Ti2GaSbO8 (Immm) by ML-HSE06 -> high-frequency dielectric constant 4.8
SrAlBSeO3 (Cm) by ML-HSE06 -> high-frequency dielectric constant 3.2
MgCdGe2P4 (Pc) by ML-HSEsol -> high-frequency dielectric constant 9
SbO(PO4) (Fdd2) by ML-HSE06 -> high-frequency dielectric constant 2.9
EuTaAl4O10 (Cm) by ML-r2SCAN -> high-frequency dielectric constant 3.8
ScZn3N3 (P6_3/mmc) by ML-r2SCAN -> r2SCAN-calculated ε_inf 7.9
HfSi2O6 (P4_2/mnm) by ML-r2SCAN -> r2SCAN-calculated ε_inf 3.9
NdAsSe (Pnma) by ML-r2SCAN -> high-frequency dielectric constant 14
ScFeCa2O6 (P2_1/c) by ML-HSE06 -> high-frequency dielectric constant 5.9
Zn2HgTe3 (Cc) by ML-HSE06 -> high-frequency dielectric constant 8
TiNaRbO3 (P6_3/mmc) by ML-HSE06 -> high-frequency dielectric constant 3.3
NbAlPtO6 (Pbcn) by ML-HSE06 -> high-frequency dielectric constant 5.6
Bi2O2(SO3) (P1) by ML-HSE06 -> high-frequency dielectric constant 4.8
ZnHfTa2O8 (C2/c) by ML-r2SCAN -> high-frequency dielectric constant 4.7
magnesium metastannate (R-3) by ML-HSE06 -> high-frequency dielectric constant 3.5
TiGe23N32 (R-3m) by ML-r2SCAN -> r2SCAN-calculated ε_inf 6.6
NbMgLaBaO6 (I-4) by ML-HSE06 -> high-frequency dielectric constant 4.3
Pa2Nb3Tl3Co3Cu6Se17 (C2) by ML-r2SCAN -> r2SCAN-calculated ε_inf 9
LiBaPO4 (P31c) by ML-r2SCAN -> high-frequency dielectric constant 2.7
CH3CoRb3O7P2 (P2_1/m) by ML-HSE06 -> high-frequency dielectric constant 2.4
Pb3Si2B6O16 (P-1) by ML-r2SCAN -> r2SCAN-calculated ε_inf 3.4
cadmium fluorosulfate (P-3) by ML-HSE06 -> high-frequency dielectric constant 2.2
Y4Zr3O12 (P-1) by ML-r²SCAN0 -> high-frequency dielectric constant 3.7
NiTi7O16 (P-1) by ML-HSE06, on the structure from r²SCAN+U -> high-frequency dielectric constant 6.8
VSi2PdO7 (Amm2) by ML-HSE06 -> high-frequency dielectric constant 3.3
SrBeAlB2O6F (R3) by ML-HSE06 -> high-frequency dielectric constant 2.5
CaTmInS4 (P2_12_12_1) by ML-HSE06 -> high-frequency dielectric constant 5.4
zinc selenogallate (I-4) by ML-r2SCAN -> high-frequency dielectric constant 6.7
Zn5I2O12 (R3) by ML-r2SCAN -> r2SCAN-calculated ε_inf 4.3
Ti2Zn2SrO7 (I4/mmm) by ML-r2SCAN -> high-frequency dielectric constant 5.4
Sn3Cd2Al4TiO16 (P2) by ML-r2SCAN -> high-frequency dielectric constant 4.0
PbBiFeTiO6 (P-1) by ML-HSE06 -> high-frequency dielectric constant 5.7